Estimates, from a fitted model

For each compound: ML-estimated volume per atom [Å³ per atom]; ML-estimated ΔH_f [eV atom⁻¹]
CuHoTe2O8 = 12.7, -1.7
Bi2SnSrO6 = 15.0, -1.9
CeNdTi2Ge6 = 19.4, -0.73
Sr20Bi7 = 40, -0.70
Hg3Ag9TiCa6 = 23, -0.30
IrLu4N = 20, -1.0
Cr7Li2H27N9 = 8.6, -0.28
AuBaSi = 27, -0.64